{"formula": "a-Se₀.₄₄As₀.₃₅In₀.₂₁", "xc": "ML-r2SCAN meta-GGA", "remark": "a learned potential made the glass", "static dielectric constant": 17.2}
{"formula": "amorphous Hf38H62 at 2.115 g/cm³", "xc": "ML-r2SCAN meta-GGA", "remark": "a learned potential made the glass", "static dielectric constant": 15.8}
{"formula": "a-H₀.₆₂N₀.₂₁B₀.₁₂Co₀.₀₅ (mass density 2.335 g cm⁻³)", "xc": "ML-r2SCAN meta-GGA", "remark": "a learned potential made the glass", "static dielectric constant": 7.08}
{"formula": "a-In₀.₆₁Ca₀.₂₁Ti₀.₁₁Ga₀.₀₇Ox", "xc": "ML-r2SCAN meta-GGA", "remark": "a learned potential made the glass", "static dielectric constant": 16.1}
{"formula": "a-Zn₀.₅₆Y₀.₃₄Ge₀.₁Ox", "xc": "ML-r2SCAN meta-GGA", "remark": "a learned potential made the glass", "static dielectric constant": 14.8}
{"formula": "amorphous Hf50Zr30Ga20 oxide", "xc": "ML-r2SCAN meta-GGA", "remark": "a learned potential made the glass", "static dielectric constant": 19.1}
{"formula": "a-N₀.₄₆Zr₀.₄₃H₀.₁₁ (mass density 2.501 g cm⁻³)", "xc": "ML-r2SCAN meta-GGA", "remark": "a learned potential made the glass", "static dielectric constant": 20.4}
{"formula": "a-Se₀.₃₁Ge₀.₃Te₀.₂S₀.₁₉", "xc": "ML-r2SCAN meta-GGA", "remark": "a learned potential made the glass", "static dielectric constant": 10.3}